Estimates, from a fitted model

Columns: ML-estimated dielectric constant; ML-estimated bulk modulus [GPa]; ML-estimated bandgap [eV]
LiLaNb2O7: 47.0 90 3.6
Sr₂Ge₃O₈: 9.7 130 4.6
Zn3.5Ba0.5B6SeO12 (I-43m): 7.3 170 6.0
orthorhombic EuSeO₃ (Pnma, No. 62): 11.0 80 2.6
monoclinic Sr₂Eu(OH)₆ (P2₁/c, No. 14): 10.8 44 3.2
FePb₂Se₂ClO₈: 19.0 48 2.6
Ca₀.₅₇Cd₀.₄₃CO₃: 8.7 90 5.4
GdNbHg₂O₆: 22.1 120 3.1
hexagonal CaGaPO (P6₃mc, No. 186): 12.3 80 2.7
MgZrSb₂O₈: 14.6 180 4.1
Tl2Sr(SeO4)2: 12.7 41 4.2
NaBiMoSO₈: 18.6 57 3.1
Cs₃P₅S₉: 8.3 11 2.8
Ca₂Zn₀.₉₄Co₀.₀₆Si₂O₇: 11.0 100 5.4
ScCrF₆: 5.8 50 4.4
La₃Cu₂BiP₂O₁₃: 13.9 100 2.7